Estimated by a model fitted to DFT

With estimated HSE06, we obtain for Be on Hf's site next to Zr on Hf's site in monoclinic HfO2 (space group P21/c) a binding energy (positive if they attract) (Be_Hf(-2) + Zr_Hf(0) → Be_Hf–Zr_Hf(-2)) of 0.12 eV.

Calculations on a N–C defect pair (NGe–CSi) in zincblende SiGe (space group F-43m) (ordered alloy structure) with ML-predicted HSE06 yield a binding energy (positive if they attract) (C_Si(0) + N_Ge(0) → C_Si–N_Ge(0)) of 0.37 eV.

Calculations on an Y–Re defect pair (YHf–ReHf) in monoclinic Hf1 O4 Zr1 (space group Pc) (ordered alloy structure) with surrogate HSE06 (remark: shallow levels aren't counted) yield a transition level above valence band (0/-1) of 3.88 eV.

Calculations on Ag migration by the vacancy mechanism in ZrO2 (space group P21/c) (monoclinic, on Zr's site, paired with a vacancy of Zr, charge -6) with estimated r²SCAN yield a migration barrier of 2.3 eV.

Calculations on a H–Be defect pair (H_i–Be_Ge) in argutite (GeO2) with ML-HSE06 (remark: shallow levels aren't counted) yield a transition level above valence band (+1/0) of 0.52 eV.

With surrogate HSE06, we obtain for Be on Zn's site next to interstitial Mn in InGaZnO4 (space group P2/m) (an ordered alloy) a binding energy (positive if they attract) (Be_Zn(0) + Mn_i(+3) → Be_Zn–Mn_i(+3)) of 0.82 eV.

With ML-r²SCAN, we obtain for Te migration by the vacancy mechanism in SrTiO3 (space group I4/mcm) (tetragonal, on O's site, paired with a vacancy of O, charge +2) a migration barrier of 1.55 eV.

Calculations on a Ni–N defect pair (NiZn–NO) in wurtzite ZnO (space group P6_3mc) with ML-HSE06 yield a binding energy (positive if they attract) (N_O(+3) + Ni_Zn(0) → N_O–Ni_Zn(+3)) of 0.83 eV.

With ML-HSE06, we obtain for a Li–C defect pair (Li_i–C_N) in h-BN (space group P6_3/mmc) a binding energy (positive if they attract) (Fermi level at the conduction band's bottom) of 0.77 eV.

With estimated r²SCAN, we obtain for Ru migration by the interstitial mechanism in BeO (space group P63mc) (wurtzite, charge +2) a migration barrier of 2.2 eV.

With surrogate HSE06, we obtain for a Be–Be defect pair (Be_i–Be_C) in diamond (C) (remark: shallow levels aren't counted) a transition level below conduction band (0/-1) of 3.05 eV.

With surrogate HSE06, we obtain for a Mg–As defect pair (MgIn–AsIn) in zincblende InP (space group F-43m) a binding energy (positive if they attract) (As_In(0) + Mg_In(-1) → As_In–Mg_In(-1)) of 0.12 eV.

With ML-predicted r²SCAN, we obtain for Ca migration by the vacancy mechanism in TiC (space group Fm-3m) (rock-salt, on Ti's site, paired with a vacancy of Ti) a migration barrier of 4.72 eV.

With ML-HSE06, we obtain for an Y–N defect pair (YSi–NO) in alpha-quartz SiO2 a binding energy (positive if they attract) (N_O(+1) + Y_Si(+1) → N_O–Y_Si(+2)) of 2.82 eV.

Calculations on a Cu–Ta defect pair (Cu_i–Ta_Sc) in cubic Sc2O3 (space group Ia-3) with ML-predicted HSE06 yield a binding energy (positive if they attract) (between neutral defects) of 0.98 eV.

Calculations on Nb migration by the interstitial mechanism in SiC (space group F-43m) (3C, charge +2) with ML-HSE06 yield a migration barrier of 2.15 eV.